Surrogate-model predictions

When P21/m TaS3(10-1) on R-3m YOF(0001) is calculated with ML-estimated r2SCAN+rVV10 (remark: this method failed a lab check: work of separation), the interface separation energy is 0.2 J/m2.
We ran ML-estimated r2SCAN+rVV10 on hexagonal YCu5(10-10) on a bcc W(100) substrate and found that its interface separation energy is 4.3 J/m2.
When tetragonal CoSn2(110) on a rutile IrO2(110) substrate is calculated with ML-estimated r2SCAN+rVV10, the interface separation energy is 2.3 J/m2.
When orthorhombic Ni2Ge(101) on a hexagonal YB2(11-20) substrate is calculated with ML-estimated r2SCAN+rVV10, the interface separation energy is 3.1 J/m2.
We ran ML-estimated r2SCAN+rVV10 on Cmcm Nb2B3(010) on I-42d CuPN2(101) (remark: this method failed a lab check: work of separation) and found that its interface separation energy is 3.4 J/m2.
When ZrO2(−111) (baddeleyite structure) covered by Al(111) is calculated with ML-estimated r2SCAN+rVV10 (remark: this method failed a lab check: a work of adhesion's change between two substrates), the work of interfacial separation per unit area is 1 J/m2.
When hexagonal Ti5Si3(0001) on a monoclinic SrSiO3(10-1) substrate is calculated with ML-estimated r2SCAN+rVV10 (remark: this method failed a lab check: work of separation), the interface separation energy is 1.2 J/m2.
When Pb(001) on PtCoO2(11−20) (delafossite structure) is calculated with ML-estimated r2SCAN+rVV10 (remark: this method has passed no lab check, and failed one on pairs that react), the work of interfacial separation per unit area is 1.6 J/m2.
We ran ML-estimated r2SCAN+rVV10 on tetragonal NbPd3(001) on a monoclinic Ta2O5(110) substrate (remark: this method failed a lab check: work of separation) and found that its interface separation energy is 1.9 J/m2.
We ran ML-estimated r2SCAN+rVV10 on orthorhombic CoB(001) on an orthorhombic KAuO2(011) substrate (remark: this method failed a lab check: work of separation) and found that its interface separation energy is 1.3 J/m2.
When orthorhombic Sr3As4(010) on a cubic HfO2(111) substrate is calculated with ML-estimated r2SCAN+rVV10, the interface separation energy is 0.7 J/m2.
We ran ML-estimated r2SCAN+rVV10 on R-3m B6P(0001) on Pnma SrZnO2(001) and found that its interface separation energy is 2.9 J/m2.